ML-r2SCAN+rVV10 shifted to the HSE06 gap gives triclinic Pt2PdRbKF17 (P-1) an efficiency of an ideal solar cell 0.5 μm thick by direct absorption of 23.8 %. ML-r2SCAN+U+rVV10 shifted to the HSE06 gap predicts that RbMoAs3Cl3 (Cm) has an efficiency of an ideal solar cell 0.5 μm thick by direct absorption of 19.6 %. ML-r2SCAN shifted to the HSE06 gap predicts that BaLa2Ti3O10 (Cmcm) has an efficiency of an ideal solar cell 0.5 μm thick by direct absorption of 0.1 %. ML-r2SCAN+rVV10 shifted to the HSE06 gap gives triclinic H10C6Se10I7Br7 (P1) an efficiency of an ideal solar cell 0.5 μm thick by direct absorption of 18.8 %. ML-r2SCAN shifted to the HSE06 gap gives monoclinic ZrInAgS4 (P2/m) an efficiency of an ideal solar cell 0.5 μm thick by direct absorption of 25.8 %. ML-r2SCAN+rVV10 shifted to the HSE06 gap gives orthorhombic ScCeRbS5 (Cmcm) an efficiency of an ideal solar cell 0.5 μm thick by direct absorption of 20.7 %. ML-r2SCAN+rVV10 shifted to the HSE06 gap predicts that K2NaBi (P63/mmc) has an efficiency of an ideal solar cell 0.5 μm thick by direct absorption of 12.1 %. ML-r2SCAN shifted to the HSE06 gap gives monoclinic Ga2CaGe2S8 (C2/c) an efficiency of an ideal solar cell 0.5 μm thick by direct absorption of 0.8 %. ML-r2SCAN+rVV10 shifted to the HSE06 gap predicts that SrZrH2Cl8 (P-1) has an efficiency of an ideal solar cell 0.5 μm thick by direct absorption of 0.0 %. ML-r2SCAN shifted to the HSE06 gap predicts that monoclinic Fe7TaRaK12O20 (C2/c) has an efficiency of an ideal solar cell 0.5 μm thick by direct absorption of 0.0 %. ML-r2SCAN shifted to the HSE06 gap gives TlAlTeO6 (Pbcn) an efficiency of an ideal solar cell 0.5 μm thick by direct absorption of 5.9 %. ML-r2SCAN shifted to the HSE06 gap + SOC predicts that tetragonal Ga2Ba2KF11 (I4/mmm) has an efficiency of an ideal solar cell 0.5 μm thick by direct absorption of 0.0 %. ML-r2SCAN+U shifted to the HSE06 gap predicts that Sc3V8Co2O26 (P1) has an efficiency of an ideal solar cell 0.5 μm thick by direct absorption of 4.7 %. ML-r2SCAN+rVV10 shifted to the HSE06 gap predicts that monoclinic C6H4Ag2N4 (P21/c) has an efficiency of an ideal solar cell 0.5 μm thick by direct absorption of 0.6 %. ML-r2SCAN+rVV10 shifted to the HSE06 gap predicts that rhombohedral Te2AtPb5Br5 (R-3m) has an efficiency of an ideal solar cell 0.5 μm thick by direct absorption of 15.6 %. ML-r2SCAN+rVV10 shifted to the HSE06 gap predicts that trigonal Pb2HgTl3Y2Cl15 (P-31c) has an efficiency of an ideal solar cell 0.5 μm thick by direct absorption of 0.3 %. ML-r2SCAN shifted to the HSE06 gap gives Ca2MnCN2 (Cmce) an efficiency of an ideal solar cell 0.5 μm thick by direct absorption of 26.6 %. ML-r2SCAN+rVV10 shifted to the HSE06 gap predicts that orthorhombic PaNaCl6 (Pmmn) has an efficiency of an ideal solar cell 0.5 μm thick by direct absorption of 0.1 %. ML-r2SCAN shifted to the HSE06 gap predicts that triclinic Hf7PbO16 (P1) has an efficiency of an ideal solar cell 0.5 μm thick by direct absorption of 0.0 %. ML-r2SCAN+rVV10 shifted to the HSE06 gap predicts that K2Y2UTe6 (C2/m) has an efficiency of an ideal solar cell 0.5 μm thick by direct absorption of 14.2 %. ML-r2SCAN shifted to the HSE06 gap predicts that Lu2O2(CO3) (Cmcm) has an efficiency of an ideal solar cell 0.5 μm thick by direct absorption of 0.0 %. ML-r2SCAN shifted to the HSE06 gap gives Ta3B5Sb2O20 (P-1) an efficiency of an ideal solar cell 0.5 μm thick by direct absorption of 0.1 %. ML-r2SCAN shifted to the HSE06 gap gives orthorhombic Ca2SrB6O12 (Imma) an efficiency of an ideal solar cell 0.5 μm thick by direct absorption of 0.0 %. ML-r2SCAN shifted to the HSE06 gap predicts that cubic AuScGe (F-43m) has an efficiency of an ideal solar cell 0.5 μm thick by direct absorption of 6.3 %.